Estimates, from a fitted model

# ML-estimated melting point T_m [K]; ML-estimated enthalpy of formation [eV atom⁻¹]; ML-estimated thermal conductivity [W/(m K)]; ML-estimated hardness H [GPa]; ML-estimated bulk modulus B [GPa]
Gd5Tl2 = 1500, -0.41, 2.5, 1.49, 49.7
PdAuCl4 = 550, -0.48, 1.8, 1.14, 18.9
R-3 CrSbO3 = 1400, -1.89, 4.1, 7.7, 62
potassium diiodoargentate(I) (KAgI2) = 690, -0.99, 0.41, 0.247, 16.3
Pnma ScFe = 1500, -0.19, 15, 3.63, 99
rhenium(V) fluoride (ReF5) = 470, -2.16, 2.1, 2.52, 17.3
Cs2AgSnBr7 = 730, -1.31, 0.41, 0.91, 18.4
cubic Cd2Ge (Fm-3m) = 720, 0.01, 18, 2.13, 59